Crystal & Symmetry & System & Method & Remark & Result \\
\hline
VZn$_{3}$ on top of ZnO(0001) & - & - & ML-r2SCAN with HSE06 band edges & this method failed a lab check & E$_{c}$ − E$_{F}$ at the interface -0.32 eV \\
rhombohedral AmLiSe$_{2}$ & No. 166 & - & ML-r²SCAN & - & bulk modulus B$_{0}$ 40.1 GPa \\
Ba2PuTiCu4S8 & C2/m & Ba vacancy & ML-HSE & further charges may be stable & trap level E$_{t}$ − E$_{v}$ (0/-) 0.07 eV \\
cubic CaSe & No. 225 & - & ML-r²SCAN & - & average linear thermal expansion coefficient at room temperature 13.5 10⁻⁶/K \\